Estimates for ideal, clean interfaces

Within ML-estimated r2SCAN+rVV10, Pm-3n Nb3Au(100) on P21/m TiS3(001) (remark: this method failed a lab check: work of separation) is found to have an ideal work of separation of 2.55 J m⁻². hexagonal BaAg5(11-21) on rhombohedral Mo3Te4(10-11) was studied in ML-estimated r2SCAN+rVV10, where its ideal work of separation equals 1.36 J m⁻². tetragonal Zr2Ni(101) on orthorhombic YF3(010) was studied in ML-estimated r2SCAN+rVV10 (remark: this method failed a lab check: work of separation), where its ideal work of separation equals 1 J m⁻². Within ML-estimated r2SCAN+rVV10, Pnnm RuSb2(010) on Fd-3m C(111) is found to have an ideal work of separation of 3.25 J m⁻². tetragonal Cu2ZnSnS4(100) on tetragonal CuBSe2(101) was studied in ML-estimated r2SCAN+rVV10, where its ideal work of separation equals 1.17 J m⁻². Within ML-estimated r2SCAN+rVV10, Fm-3m HfB12(100) on Im-3m Mo(100) is found to have an ideal work of separation of 5.89 J m⁻². cubic TmAu(111) on hexagonal SrAg5(0001) was studied in ML-estimated r2SCAN+rVV10, where its ideal work of separation equals 2.14 J m⁻². Within ML-estimated r2SCAN+rVV10, P-3m1 Ti2O(0001) on Fm-3m Cu(110) is found to have an ideal work of separation of 4.1 J m⁻². hexagonal Zr5Si3(0001) on hexagonal TaSi2(0001) was studied in ML-estimated r2SCAN+rVV10, where its ideal work of separation equals 3.85 J m⁻². Ta(110) on MoB(110) (α-MoB structure) was studied in ML-estimated r2SCAN+rVV10 (remark: this method has passed no lab check, and failed one on pairs that react), where its ideal work of separation equals 4.69 J m⁻². P6/mmm HfB2(11-20) on P63/mmc AuSn(10-10) was studied in ML-estimated r2SCAN+rVV10, where its ideal work of separation equals 2.49 J m⁻². Pa-3 PdAs2(111) on P63/mmc MnTe(0001) was studied in ML-estimated r2SCAN+rVV10 (remark: this method failed a lab check: work of separation), where its ideal work of separation equals 1.31 J m⁻².